ML-r²SCAN predicts that KIO3 (P21/m) has a hole mass of 1.87 m_e.

ML-r²SCAN gives InHfBiO6 (Ima2, no. 46) a hole mass of 2.79 m_e.

ML-r²SCAN gives Ho4Sc2Cr3Po4S8 (Pca21) a hole mass of 1.08 m_e.

ML-r²SCAN predicts that AlRb3O3 (C2/m, no. 12) has a hole mass of 11.9 m_e.

ML-r2SCAN+U gives WCdLiF8 (Pmn2_1, no. 31) a hole mass of 18.7 m_e.

ML-r2SCAN+rVV10 gives SiGePb2Se2S2O2 (P-1) a hole mass of 1.00 m_e.

ML-r2SCAN+rVV10 gives HgC4N3H5Cl2 (P21/m) a hole mass of 2.34 m_e.

ML-r2SCAN+rVV10, averaged at 300 K gives Li3NbO4 (lithium orthoniobate) (I-42m, no. 121) a mean hole mass of 4.0 mₑ.

ML-r2SCAN+rVV10 predicts that ScTiSbO6 (P42nm) has a hole mass of 1.84 m_e.

ML-r2SCAN+rVV10 gives Ba9Na2Ag4O12 (P21) a hole mass of 6.1 m_e.

ML-r2SCAN+rVV10 predicts that BaIn4O7 (Pmn21) has a hole mass of 3.5 m_e.

ML-r2SCAN+rVV10 gives SnAgBa3K4P5 (R-3m, no. 166) a hole mass of 1.18 m_e.